Within ML-r2SCAN+rVV10, the dilute O_{C} defect in C (P63/mmc) is found to have an E_sol relative to the pure solute element of 3.23 eV.